Ba2SrO3 (space group Cmc2_1, no. 36), oxygen self-interstitial | ML-HSE (remark: further charges may be stable) | donor level (+/0) above Ev 0.25 eV
Ca2Pt3O8 (space group R-3m), F on O's site | ML-r2SCAN with HSE06 band edges (remark: further charges may be stable) | donor level (+/0) above Ev 1.28 eV
MgAl2Te4 (space group R-3m, no. 166), tellurium-site vacancy | ML-DD-RSH-CAM (remark: further charges may be stable) | donor level (+/0) above Ev 0.73 eV
BaCa(SiO3)2 (space group Pmc21), O vacancy | ML-DD-RSH-CAM (remark: further charges may be stable) | donor level (+/0) above Ev 5.01 eV
MgGa2Se2S2 (space group R-3m), Au on Mg's site | ML-HSE (remark: further charges may be stable) | donor level (+/0) above Ev 0.85 eV
Cu2HgIn2S5 (space group Cm), Sc on Hg's site | ML-HSE (remark: further charges may be stable) | donor level (+/0) above Ev 0.70 eV
PdSiTe3 (space group C2/m), Nb on Te's site | ML-HSE (remark: further charges may be stable) | donor level (+/0) above Ev 0.51 eV
MgZrN2 (space group I4_1/amd, no. 141), niobium-on-zirconium substitution | ML-DD-RSH-CAM (remark: further charges may be stable) | donor level (+/0) above Ev 1.70 eV
Co3O4 (space group R-3m), S on O's site | ML-r2SCAN with HSE06 band edges (remark: further charges may be stable) | donor level (+/0) above Ev 0.65 eV
Ba4AgAuO6 (space group Cmcm, no. 63), bromine-on-oxygen substitution | ML-DD-RSH-CAM (remark: further charges may be stable) | donor level (+/0) above Ev 2.54 eV
CsSCN (space group Pnma, no. 62), interstitial cobalt atom | ML-DD-RSH-CAM (remark: further charges may be stable) | donor level (+/0) above Ev 4.02 eV
Ag2CdSiS4 (space group Pmn21), Si vacancy | ML-HSE (remark: further charges may be stable) | donor level (+/0) above Ev 0.77 eV
CdV2O6 (space group C2/m, no. 12), fluorine-on-oxygen substitution | ML-r2SCAN with HSE06 band edges (remark: further charges may be stable) | donor level (+/0) above Ev 2.24 eV
YAgSe2 (space group P212121), Br on Se's site | ML-HSE (remark: further charges may be stable) | donor level (+/0) above Ev 2.01 eV
Cu2CdGeSe2S2 (space group C2), Mg on Cu's site | ML-r2SCAN with HSE06 band edges (remark: further charges may be stable) | donor level (+/0) above Ev 1.20 eV
Ag2ZnIn2S5 (space group Cm), interstitial H | ML-r2SCAN with HSE06 band edges (remark: further charges may be stable) | donor level (+/0) above Ev 1.22 eV
LiHgPuO5 (space group C2/c, no. 15), praseodymium-on-mercury substitution | ML-r2SCAN with HSE06 band edges (remark: further charges may be stable; 4f levels left out) | donor level (+/0) above Ev 1.89 eV
Na2Si4O9 (space group P6_3/m, no. 176), germanium-on-sodium substitution | ML-DD-RSH-CAM (remark: further charges may be stable) | donor level (+/0) above Ev 6.90 eV
AgBi2Te3Br (space group P2_1/m, no. 11), bromine-site vacancy | ML-r2SCAN+rVV10 with HSE06 band edges (remark: further charges may be stable) | donor level (+/0) above Ev 0.80 eV
Lu3Ga5O12 garnet, magnesium-on-lutetium substitution | ML-r2SCAN with HSE06 band edges (remark: further charges may be stable) | donor level (+/0) above Ev 0.40 eV
Ca3SiO (space group Imma), F on O's site | ML-r2SCAN with HSE06 band edges (remark: further charges may be stable) | donor level (+/0) above Ev 0.55 eV
Zr4As2O13 (space group C2, no. 5), oxygen-site vacancy | ML-r2SCAN with HSE06 band edges (remark: further charges may be stable) | donor level (+/0) above Ev 2.12 eV
CaHfSiO5 (space group C2/c, no. 15), oxygen self-interstitial | ML-r2SCAN with HSE06 band edges (remark: further charges may be stable) | donor level (+/0) above Ev 1.26 eV
Li3LaAs2 (space group P-3m1, no. 164), lithium-on-lanthanum antisite | ML-r2SCAN+rVV10 with HSE06 band edges (remark: further charges may be stable) | donor level (+/0) above Ev 0.01 eV